- Zr(CN$_2$)$_2$ (Pnnm): ML-r2SCAN ε$_{elec}$ from r2SCAN 4.38
- Sr$_3$Al$_3$Ge$_2$NbO$_{14}$ (P321): ML-r2SCAN ε$_{elec}$ from r2SCAN 3.25
- BeZn2CrN4 (Pmn21): ML-r2SCAN ε$_∞$ 8.3
- Mg$_3$WO$_6$ (R$\bar{3}$): ML-HSE06 ε$_∞$ 3.66
- Mg$_2$CdZn$_2$S$_5$ (P1): ML-r2SCAN ε$_{elec}$ from r2SCAN 4.67
- Zn5Te4S (R3m): ML-r2SCAN and r2SCAN+rVV10 ε$_∞$ 7.38
- TaNb$_2$N$_5$ (Cmcm): ML-r2SCAN ε$_{elec}$ from r2SCAN 10.7
- Cs4Li4Cu2Ga2Se5Te3 (C2): ML-r2SCAN ε$_{elec}$ from r2SCAN 5.25
- Mg2Be3Zn3Te5S3 (P3): ML-r2SCAN ε$_∞$ 6.03
- Na$_2$Th$_2$Te$_3$As$_2$O$_{17}$ (C2/c): ML-r2SCAN ε$_{elec}$ from r2SCAN 3.70
- calcium nitride fluoride (I4$_1$/amd): ML-r2SCAN and r2SCAN+rVV10 ε$_∞$ 4.08
- RbFe$_2$Se$_3$ (Cmcm): ML-HSE06 ε$_∞$ 5.98
- NaBa3RuO6 (R-3c): ML-r2SCAN and HSE06 ε$_∞$ 4.32
- Na₃MnH₅ (I4/mcm, #140): ML-HSE06 ε$_∞$ 3.15
- dysprosium iodate (P2$_1$/c): ML-HSE06 ε$_∞$ 3.59
- ScB3O6 (C2/m): ML-HSE06, on the structure from r2SCAN ε$_∞$ 2.84
- Ca3PbTi4O12 (Im-3m): ML-HSE06 ε$_∞$ 5.62
- strontium nitride hydride (R$\bar{3}$m): ML-r2SCAN ε$_∞$ 4.90
- Ga3O4 (P42/mbc): ML-HSE06 ε$_∞$ 3.75
- Ca2BeSi2O7 (P-421m): ML-r2SCAN ε$_{elec}$ from r2SCAN 2.85
- RuSeS (P2$_1$3): ML-r2SCAN ε$_{elec}$ from r2SCAN 15.2
- Cu$_9$V$_4$O$_{18}$Cl$_2$ (P$\bar{4}$): ML-HSE06 ε$_∞$ 4.16
- NaPa$_2$UO$_8$ (I$\bar{4}$2d): ML-HSE06 ε$_∞$ 4.64
- lead carbonate (Pnma): ML-HSE06 ε$_∞$ 3.67